## triclinic Ge₁₄H₁₄Br₂O₂Bi [P-1, #2]
ML-r2SCAN+rVV10 results
electron effective mass: 1.0 m0

## BaYNiO4 [C2/m]
ML-r2SCAN+U results
electron effective mass: 2.4 m0

## triclinic GaAl₂P₃ [P1, #1]
ML-r2SCAN results
electron effective mass: 0.4 m0

## monoclinic Cs₂KScGa₃F₁₅ [C2, #5]
ML-r2SCAN results
electron effective mass: 0.7 m0

## orthorhombic Tl₂MnI₃F [Immm, #71]
ML-r2SCAN+U+rVV10 results
electron effective mass: 0.4 m0

## tetragonal Zn₂GeSiP₄ [I-4, #82]
ML-r2SCAN results
electron effective mass: 0.4 m0

## SrUBr6 [C2/c]
ML-r2SCAN+rVV10 results
electron effective mass: 18 m0

## cubic MgSn₃F₈ [Pm-3m, #221]
ML-r2SCAN+rVV10 results
electron effective mass: 0.7 m0

## triclinic CaZn₂Ga₂SnF₁₂ [P-1, #2]
ML-r2SCAN+U results
electron effective mass: 1.0 m0

## BaSr3Bi8S16 [Cmcm]
ML-r2SCAN results
electron effective mass: 0.3 m0

## orthorhombic BaSrSi₅N₈ [Pmn2₁, #31]
ML-r2SCAN+rVV10 results
electron effective mass: 1.0 m0

## triclinic La₅NiOs₃O₁₆ [P-1, #2]
ML-r2SCAN+U results
electron effective mass: 7 m0

## Cs2CaZnCl6 [Fm-3m]
ML-r2SCAN+rVV10 results
electron effective mass: 0.5 m0

## rhombohedral Li₃SeF [R3, #146]
ML-r2SCAN results
electron effective mass: 0.4 m0

## ZrSe2FBr [P-1]
ML-r2SCAN+rVV10 results
electron effective mass: 1.5 m0

## tetragonal BaMg₂P₂ [I4/mmm, #139]
ML-r2SCAN results
electron effective mass: 0.4 m0